Q: What does ML-r2SCAN give for tetragonal Sr8Ni4O15 in P-4m2?
A: The shear modulus is 63 GPa.

Q: What does ML-r²SCAN+rVV10 give for monoclinic C4H8ErNO8 in P2_1?
A: The shear modulus is 18.7 GPa.

Q: What does ML-r2SCAN give for rhombohedral V3Rh3Al2 in R32?
A: The shear modulus is 98 GPa.

Q: What does ML-PBEsol give for orthorhombic Y2CrPt9 in Pmmm?
A: The shear modulus is 85 GPa.